Ni(SCN)2 (C2/m) by ML-r2SCAN+rVV10 => G 17.0 GPa